Surrogate-model predictions

monoclinic HfO₂, aluminum–arsenic complex (Al_Hf–As_Hf)
functional: estimated HSE06
remark: shallow levels aren't counted
trap level Et − Ev (0/2-): 3.49 eV

HfZrO4 (space group Pc), N on O's site next to S on O's site, an ordered alloy
functional: estimated HSE06
remark: shallow levels aren't counted
trap depth Ec − Et (7+/5+): 4.5 eV

hexagonal GaN, indium–nickel complex (In_Ga–Ni_Ga)
functional: ML-predicted HSE06
remark: shallow levels aren't counted
donor ionization energy (+/0): 3.04 eV

diamond cubic Si (space group Fd3̄m, No. 227), silicon–silicon complex (Siᵢ–Siᵢ)
functional: ML-HSE06
remark: shallow levels aren't counted
trap level Et − Ev (+/0): 0.37 eV

Si2N2O (space group Cmc21), Na on Si's site next to P on Si's site
functional: ML-HSE06
pairing energy (Na_Si′ + P_Si• → (Na_Si-P_Si)×, positive if bound): 1.61 eV

monoclinic Ga₂O₃, carbon–scandium complex (C_O–Sc_Ga)
functional: surrogate HSE06
remark: shallow levels aren't counted
trap level Et − Ev (4+/3+): 2.07 eV

InP (space group F-43m), N migration by the interstitial mechanism, zinc-blende, charge -1
functional: estimated r2SCAN
migration barrier: 1.58 eV

wurtzite AlN (space group P6₃mc, No. 186), arsenic–silicon complex (As_N–Si_Al)
functional: surrogate HSE06
pairing energy (As_N•• + Si_Al• → (As_N-Si_Al)•••, positive if bound): -0.85 eV